Formula, Symmetry, System, Method, Remark, Result
Ia-3 Pr2O3(110) on I-42d CuGaS2(110), -, -, ML-r2SCAN+rVV10 with HSE06 band edges, 4f levels left out, valence band offset E_v(Pr₂O₃) − E_v(CuGaS₂) -2.3 eV
GeSc₃Te₂, No. 160, -, ML-r2SCAN+rVV10, -, plasma frequency 2.9 eV
CoAlCrO4, Imma, -, ML-HSE06, -, predicted E_gap 4.0 eV
AlBO₄Sr, No. 8, -, ML-r2SCAN, without LO-TO splitting, maximum zone-center phonon frequency (no LO-TO splitting) 1091 1/cm
strontium nitride, No. 164, (0001) facet, ML-r2SCAN, -, ionization potential 2.1 eV
Cd₂HgS₂Se, No. 36, H interstitial defect (Hᵢ), ML-r2SCAN+rVV10 with HSE06 band edges, further charges may be stable, (+/0) thermodynamic transition level above the valence band edge 1.4 eV
MoNaO₅RbSn, No. 123, -, ML-r2SCAN+U, -, ΔH_f -1.9 eV/atom
BaNiO₃(101̄0) on an InVO₄(112) substrate, -, -, ML-r2SCAN+rVV10 with HSE06 band edges, -, valence band offset E_v(BaNiO₃) − E_v(InVO₄) 1.2 eV
KNa3P12, R-3, -, ML-HSE06, -, ion-clamped dielectric constant 5.4
Ru₅Ta₄Zn, No. 123, -, "ML-r2SCAN, from the Fermi surface", -, average unscreened plasma frequency 3.7 eV
amorphous 34.1Nb₂O₅-45TiO₂-20.9Bi₂O₃ (mol%), -, -, ML-r2SCAN+rVV10, a learned potential made the glass, gravimetric density 5.6 g/cm^3
tin, No. 141, La at infinite dilution, ML-r2SCAN, -, E_sol relative to the pure solute element -1.6 eV